# Neural-network predictions for known or invented materials

Crystal & Space group & Case & Method & Remark & Result \\
\hline
TiFeSiNiAg & Pnma & (210) surface & ML-r²SCAN & - & surface energy 1.72 J m⁻² \\
Ba1 Cd1 O1 S1 (010) & #63 & - & ML-r²SCAN & - & surface energy 0.47 J m⁻² \\
SrGeO3–CaZrO3 heterointerface, pseudomorphic on Ca0.5Pb0.5SnO3(001) & - & - & an ML model of a dielectric-dependent hybrid + spin-orbit coupling & this method failed a lab check & conduction band offset (CaZrO3 relative to SrGeO3) 3.49 eV \\
InP–Hf0.9Nd0.1O1.95 interface & - & - & ML-r2SCAN with hybrid band edges & a learned potential made the glass; this method failed a lab check; 4f levels left out & conduction band offset (Hf0.9Nd0.1O1.95 relative to InP) 2.63 eV \\